About these data: all values are estimated by a machine-learned model of the named method and are neither calculated nor measured. Some random noise has been added.

For a system consisting of an interface holding 0.29 ML of F between Co(0001) and X2 oxyorthosilicate-type Y2SiO5(001) (remark: this method failed a lab check: a work of adhesion's change between two substrates), the estimated r2SCAN+rVV10 work of separation (relaxed separated slabs minus the joined interface, per unit area, with the impurity on its preferred side) is 1.2 J/m².
The estimated r2SCAN+rVV10 interfacial work of separation for the Ni(111)/RuO2(100) (rutile structure) junction incorporating 1.4e15 Cr atoms per square centimetre (remark: this method has passed no lab check, and failed one on pairs that react) is 4.27 J/m2.
This section concerns the Cu(111)/Pd2Si(0001) (Fe2P structure) stack with O at a dose of 4.2e14 cm^-2 between the layers (remark: this method has passed no lab check, and failed one on pairs that react), whose interfacial work of separation in estimated r2SCAN+rVV10 is about 2.09 J/m2.
For a system consisting of the In(101)/MgF2(110) (rutile structure) stack with 2.0 S atoms per square nanometre between the layers (remark: this method failed a lab check: a work of adhesion's change between two substrates), the estimated r2SCAN+rVV10 relaxed work of separation (impurity left on the energetically preferred surface) is about 0.51 J/m2.
In the estimated r2SCAN+rVV10 description of Pd(111) on PtCoO2(01-12) (delafossite structure) with O at a coverage of 0.81 ML trapped beneath the film (remark: this method has passed no lab check, and failed one on pairs that react), the impurity-modified work of separation is 1.8 J/m2.
The relaxed separation work obtained with estimated r2SCAN for Ag(111) bonded to B-ended aluminium diboride-type TiB2(0001) with Ti at 10.8 atoms per nm² in between (remark: not checked against measurements) is 2.85 J/m2.
The estimated r2SCAN+rVV10 value of the relaxed adhesion energy (work per area to split the interface, minimized over which surface keeps the impurity) for B-ended aluminium diboride-type ScB2(0001) coated with CoAl(110), with 5.9 atoms of N per square nanometre at the boundary (remark: this method has passed no lab check, and failed one on pairs that react) is 2.03 J/m2.
For reference, the estimated r2SCAN+rVV10 work of separation after relaxation for scheelite-type BaWO4(001) coated with Au(111), with S at 10.6 atoms per nm² at the boundary (remark: this method failed a lab check: a work of adhesion's change between two substrates) is about 0.3 J/m2.
Modelling a film of Pd(111) on cubic perovskite-type KTaO3(110) with Ti at a coverage of 1/3 ML at the interface (remark: not checked against measurements) with estimated r2SCAN, one finds that the relaxed separation work (lower of the values for leaving the impurity on the film or on the substrate) is about 1.3 J/m².
Next is Cr(110) on matlockite-type LaOBr(001) with S at an areal density of 10.7 nm^-2 between them (remark: not checked against measurements), where estimated r2SCAN puts the interfacial work of separation at about 0.19 J/m².
Based on estimated r2SCAN, the relaxed interfacial work of separation for Au(111) on TiSi2(001) (C49 structure) with Ti at 5.1 atoms per nm² trapped beneath the film (remark: not checked against measurements) is estimated at 2.7 J/m2.
Note on the Pt(111)/lithium niobate-type LiNbO3(11-20) junction incorporating 1.2e15 atoms/cm² of Cl (remark: this method failed a lab check: a work of adhesion's change between two substrates): relaxed separation work with estimated r2SCAN+rVV10 is 1.1 J/m².
